Fd-3m LaRh2(100) on I4/mmm CaO2(001) by ML-r²SCAN+rVV10 with HSE06 band edges (remark: this method failed a lab check) → electron barrier 2.0 eV
P-3m1 Ni2In3(0001) on R-3 La4Ti3O12(0001) by ML-r²SCAN+rVV10 with HSE06 band edges (remark: this method failed a lab check) → electron barrier 0.7 eV
Ni₃Sn₄(001) on SnO(001) by ML-r²SCAN+rVV10 with HSE06 band edges (remark: this method failed a lab check) → electron barrier -0.2 eV
P63/mmc Ti3AlC2(0001) on P63/mmc InSe(0001) by ML-r²SCAN+rVV10 with HSE06 band edges (remark: this method failed a lab check) → electron barrier 0.6 eV
Bi(01-15) on SiC₂N₄(100) by ML-r²SCAN+rVV10 with HSE06 band edges (remark: this method failed a lab check) → electron barrier 3.3 eV
NbO(110) on CaSb₂O₆(10-12) by ML-r²SCAN+rVV10 with HSE06 band edges (remark: this method failed a lab check) → electron barrier 0.3 eV
TiW(100) [bcc (100)] on SiGe(110) by ML-r²SCAN+rVV10 with HSE06 band edges (remark: this method failed a lab check) → electron barrier 0.8 eV
P63/mmc Re(10-11) on Pnma YScO3(001) by ML-r²SCAN+rVV10 with HSE06 band edges (remark: this method failed a lab check) → electron barrier 2.6 eV
CuAu₃(110) on MoO₃(100) by ML-r²SCAN+rVV10 with HSE06 band edges (remark: this method failed a lab check) → electron barrier 0.3 eV
LaCd(100) on HfSiO₄(100) by ML-r²SCAN+rVV10 with HSE06 band edges (remark: this method failed a lab check) → electron barrier 1.6 eV
Mo₃Si(110) on Ba₃P₂O₈(0001), coincidence cell 2 by ML-r²SCAN+rVV10 with HSE06 band edges (remark: this method failed a lab check) → electron barrier 2.3 eV
Al(100) on Tl₂BeF₄(100) by ML-r²SCAN+rVV10 with HSE06 band edges (remark: this method failed a lab check) → electron barrier 1.8 eV
Nb₃Ge(111) on In₂Ge₂O₇(010), coincidence cell 3 by ML-r²SCAN+rVV10 with HSE06 band edges (remark: this method failed a lab check) → electron barrier 0.1 eV
Nb₃B₄(001) on YCuO₂(10-10) by ML-r²SCAN+rVV10 with HSE06 band edges (remark: this method failed a lab check) → electron barrier 1.6 eV
Cu(100) on Cu₂CdSiTe₄(110) by ML-r²SCAN+rVV10 with HSE06 band edges (remark: this method failed a lab check) → electron barrier 0.6 eV
Sc₅Si₃(10-10) on RuAs₂(010), coincidence cell 2 by ML-r²SCAN+rVV10 with HSE06 band edges (remark: this method failed a lab check) → electron barrier 0.0 eV
TiAl(110) on BeSiN₂(010) by ML-r²SCAN+rVV10 with HSE06 band edges (remark: this method failed a lab check) → electron barrier 3.2 eV
hexagonal YSi₂(10-10) on Rb₂PbCl₆(110) by ML-r²SCAN+rVV10 with HSE06 band edges (remark: this method failed a lab check) → electron barrier -0.1 eV
NdPt₂(110) on Sr₂Ta₂O₇(010) by ML-r²SCAN+rVV10 with HSE06 band edges (remark: this method failed a lab check; 4f levels left out) → electron barrier 0.0 eV
P6/mmm LaZn5(0001) on F-43m ZnS(111)B, fit 4 by ML-r²SCAN+rVV10 with HSE06 band edges (remark: this method failed a lab check) → electron barrier 1.4 eV
TiAl(110) on InPS₄(100) by ML-r²SCAN+rVV10 with HSE06 band edges (remark: this method failed a lab check) → electron barrier 1.6 eV
CoSi(100) on SrCaGe(101) by ML-r²SCAN+rVV10 with HSE06 band edges (remark: this method failed a lab check) → electron barrier 0.4 eV
LaSn₃(110) on Bi₂MgO₆(101) by ML-r²SCAN+rVV10 with HSE06 band edges (remark: this method failed a lab check) → electron barrier -1.1 eV
Au(111) on Mg₃P₂O₈(011) by ML-r²SCAN+rVV10 with HSE06 band edges (remark: this method failed a lab check) → electron barrier 3.5 eV